Estimates, from a fitted model

# ML-estimated second-order elastic constant C12 [gigapascals]; ML-estimated Young's modulus [gigapascals]; ML-estimated room-temperature thermal conductivity [W m⁻¹ K⁻¹]; ML-estimated volume per atom [Å³ per atom]; ML-estimated formation enthalpy [eV/atom]
GdSiAu, 80, 123, 9.7, 20.4, -0.8
Ru5SiSn2, 157, 206, 6.6, 15.09, -0.22
V0.83Cr0.17, 125, 122, 35.4, 13.44, -0.03
B0.6O0.4, 64, 193, 27.9, 9.01, -1.6
Sr2Si0.7Ge0.3, 17.1, 44.4, 0.77, 33.5, -0.48
F2, 3.57, 8.9, 2.33, 15.15, -0.22
PbMg0.6Nb0.4O3, 77, 149, 1.52, 12.99, -2.1
RbKI2, 4.83, 13.7, 1.54, 47.0, -1.7